{"compound": "CsCuO(100) (Cmcm)/BaSnO3(100) (Pm-3m) interface", "method": "ML-r2SCAN+rVV10 with HSE06 band edges", "valence band offset of CsCuO with respect to BaSnO3 [eV]": 2.10}
{"compound": "MgO(100) (Fm-3m)/CdP2(100) (Pna2_1) interface, lattice match 3", "method": "ML-r2SCAN+rVV10 with HSE06 band edges", "valence band offset of MgO with respect to CdP2 [eV]": -2.01}
{"compound": "Li3As(0001) (P6_3/mmc)/La2O2Te(101) (I4/mmm) interface", "method": "ML-r2SCAN+rVV10 with HSE06 band edges", "valence band offset of Li3As with respect to La2O2Te [eV]": 0.84}
{"compound": "GeTe(11-20) (R3m)/ZrO2(100) (P4_2/nmc) interface", "method": "ML-r2SCAN+rVV10 with HSE06 band edges", "valence band offset of GeTe with respect to ZrO2 [eV]": 3.99}
{"compound": "NaScO2(10-14) (R-3m)/GaP(110) (F-43m) interface", "method": "ML-r2SCAN+rVV10 with HSE06 band edges", "valence band offset of NaScO2 with respect to GaP [eV]": -2.07}
{"compound": "KF(100) (Fm-3m)/BaTiO3(100) (P4mm) interface", "method": "ML-r2SCAN+rVV10 with HSE06 band edges", "valence band offset of KF with respect to BaTiO3 [eV]": -2.87}
{"compound": "RbCl(110) (Fm-3m)/CdAs2O6(10-10) (P-31m) interface", "method": "ML-r2SCAN+rVV10 with HSE06 band edges", "valence band offset of RbCl with respect to CdAs2O6 [eV]": 1.51}
{"compound": "Fd-3m Ge(100) on Pbam Bi2Al4O9(010), fit 4", "method": "ML-r2SCAN+rVV10 with HSE06 band edges", "valence band offset of Ge with respect to Bi2Al4O9 [eV]": 3.11}
{"compound": "SrCN2(01-12) (R-3m)/Si(100) (Fd-3m) interface, lattice match 3", "method": "ML-r2SCAN+rVV10 with HSE06 band edges", "valence band offset of SrCN2 with respect to Si [eV]": -2.60}
{"compound": "R-3m KHoS2(10-14) on P42/mnm MgF2(110)", "method": "ML-r2SCAN+rVV10 with HSE06 band edges", "remark": "4f levels left out", "valence band offset of KHoS2 with respect to MgF2 [eV]": 5.30}
{"compound": "BeO2H2(011) (P2_12_12_1)/IrP3(100) (Im-3) interface", "method": "ML-r2SCAN+rVV10 with HSE06 band edges", "valence band offset of BeO2H2 with respect to IrP3 [eV]": -4.48}
{"compound": "Hf2N2S(01-11) (P-3m1)/Mg2Si(111) (Fm-3m) interface", "method": "ML-r2SCAN+rVV10 with HSE06 band edges", "valence band offset of Hf2N2S with respect to Mg2Si [eV]": -1.41}
{"compound": "Li3PO4(101) (Pnma)/AlF3(01-12) (R-3c) interface", "method": "ML-r2SCAN+rVV10 with HSE06 band edges", "valence band offset of Li3PO4 with respect to AlF3 [eV]": 3.56}
{"compound": "TaON(100) (P2_1/c)/Cu2CdSiS4(010) (Pmn2_1) interface", "method": "ML-r2SCAN+rVV10 with HSE06 band edges", "valence band offset of TaON with respect to Cu2CdSiS4 [eV]": -1.67}
{"compound": "I41/amd BaCu2O2(001) on P-43m Cu3TaS4(100)", "method": "ML-r2SCAN+rVV10 with HSE06 band edges", "valence band offset of BaCu2O2 with respect to Cu3TaS4 [eV]": 1.06}
{"compound": "BaO(100) (Fm-3m)/CdSe(110) (F-43m) interface", "method": "ML-r2SCAN+rVV10 with HSE06 band edges", "valence band offset of BaO with respect to CdSe [eV]": -0.19}
{"compound": "SrS2(112) (I4/mcm)/RbSmO2(10-14) (R-3m) interface", "method": "ML-r2SCAN+rVV10 with HSE06 band edges", "remark": "4f levels left out", "valence band offset of SrS2 with respect to RbSmO2 [eV]": 1.76}
{"compound": "KrF2(112) (I4/mmm)/GaN(111)A (F-43m) interface", "method": "ML-r2SCAN+rVV10 with HSE06 band edges", "valence band offset of KrF2 with respect to GaN [eV]": -0.93}
{"compound": "K2PdCl6(110) (Fm-3m)/InSe(0001) (P6_3/mmc) interface", "method": "ML-r2SCAN+rVV10 with HSE06 band edges", "valence band offset of K2PdCl6 with respect to InSe [eV]": -1.99}
{"compound": "BN(110) (F-43m)/FeP(110) (F-43m) interface", "method": "ML-r2SCAN+rVV10 with HSE06 band edges", "valence band offset of BN with respect to FeP [eV]": -1.85}
{"compound": "R-3m Tl2O(0001) on P42/mnm ZnSb2O6(101)", "method": "ML-r2SCAN+rVV10 with HSE06 band edges", "valence band offset of Tl2O with respect to ZnSb2O6 [eV]": 2.48}
{"compound": "SiGe(110) (F-43m)/SnSb2Te4(0001) (R-3m) interface", "method": "ML-r2SCAN+rVV10 with HSE06 band edges", "valence band offset of SiGe with respect to SnSb2Te4 [eV]": 0.04}
{"compound": "CuI(100) (F-43m)/NaCl(110) (Fm-3m) interface, lattice match 3", "method": "ML-r2SCAN+rVV10 with HSE06 band edges", "valence band offset of CuI with respect to NaCl [eV]": 3.49}
{"compound": "I4/mmm CaO2(001) on P63mc GaN(10-10)", "method": "ML-r2SCAN+rVV10 with HSE06 band edges", "valence band offset of CaO2 with respect to GaN [eV]": -0.82}